Estimates, from a fitted model

# ML-estimated Young's modulus [GPa]; ML-estimated bulk modulus [GPa]
MgAs: 76 54
VCr3: 268 207
Hf2V2B3N: 448 252
La0.3Ho2.7NbO7: 194 138
Ca2AlZr0.51N0.49: 77 51
Ti3Si0.6Ge0.4C2: 321 173
Ta0.33Fe0.45Al0.2178Ga0.0022: 283 207
Sr3AuC3N3: 57 50.1
Cd9.567Tl1.063Rh2.34: 88 77
Gd3O7Ta: 195 142
BaTe3As: 34.1 24.4
Sc0.95Ag0.05N0.94: 370 211
CaBaGe: 45.1 32.3
Ba0.92Ni4Sb2.7Sn9.3: 105 83
Mn0.71Co0.29F2: 86 93
Yb5Mg5In12Si6Fe4: 105 73
Y3VO7: 179 137
Rh3RuHo: 210 195
Sm2Al2BaO7 (I4/mmm): 241 159
MnGe0.95Sn0.05N2: 190 163
Ag3As (silver arsenide): 65 86
Ti0.36Ta0.43V0.168Mg0.042N: 432 307
Ga6SeO12: 173 151
Nb4CaO11: 142 167